Estimates, from a fitted model

# ML-estimated band gap [eV]; ML-estimated volume per atom V₀ [Å³]; ML-estimated shear modulus [GPa]; ML-estimated heat of formation [eV per atom]
RbSi3HO7, 7.32 13.4 30 -2.78
K4ZnAs0.04P1.96, 1.59 35 8 -0.52
Mo0.8W0.2S0.28Se1.72, 1.63 19.9 36 -0.77
As0.04V1.96O5, 2.15 12.8 39 -2.30
Bi1.2Sc0.8Te3, 0.25 32 20 -0.63
Br2 Cu1 F2 H8 P2, 2.87 13.1 7.0 -0.64
BaCr0.25S0.75P2O7, 3.10 14.2 26 -2.58
Cu2 P2 Pt2 S10 Zn1, 1.91 20 22 -0.45
B0.6V7Bi0.4O19, 2.15 13.0 32 -2.31
La1 O1 S1 Se1 Y1, 2.66 22 39 -3.02
Cu1 La1 Se4 Sn1, 1.19 26 22 -1.06
Tl2W0.99Re0.01Cl6, 1.81 26 9 -1.13
K3 Nb9 O32 Te4, 3.39 14.8 40 -2.38
Sr2CaGe2O7, 5.23 15.2 36 -2.78
As2 Co1 O8 Rb4, 3.32 18.0 18 -1.82
Sr2LaSbO6, 4.04 14.9 59 -2.96
sodium hexafluoroindate (Na3InF6), 7.30 13.6 22 -2.94
chalcopyrite CuBTe2, 2.10 21 41 -0.01
F16 Ti7 (Pnnm), 3.19 12.1 34 -3.39
KNaMg0.01Zn0.99O2, 3.48 15.1 26 -1.66
Sn0.16Ge0.84O2, 4.33 10.1 110 -1.95
Sr0.05Cd0.95Zn4SeTe4, 1.97 28 21 -0.63
Na2HgGe2S6, 2.69 24 12 -0.69
Rb2Cd3Sn2S8, 2.56 28 12 -0.86
K7Ta0.9Ru0.1As4, 1.02 34 9 -0.60
Cu3NbS3.79Se0.21, 2.53 20 26 -0.71
Ga2SiPb0.4Sn0.6Se6, 1.98 26 16 -0.61
C16H12CdN10S1.88O0.12, 3.05 11.7 5.5 0.16
As2 Cd2 Li2 Mg1 S7, 2.53 22 18 -0.82
As3 Cr3 N1 O15 Yb3, 2.75 12.7 51 -2.40
Cs0.97Rb0.03Bi3Se5, 0.44 32 15 -0.53
Si0.99Sb0.01, 1.08 20 61 -0.04